Estimated by a model fitted to DFT

Compound  Functional  Remark  Work of separation [J/m2]
HfSiS(001) with an Au(100) overlayer  ML-r2SCAN+rVV10  -  0.84
MgF2(110) with a NaErS2(0001) overlayer  ML-r2SCAN+rVV10  -  0.4
Mg2Si(110) with a TiGe2(001) overlayer  ML-r2SCAN+rVV10  this method failed a lab check: work of separation  1.8
HfMo2(110) with a Sn(110) overlayer  ML-r2SCAN+rVV10  -  3.27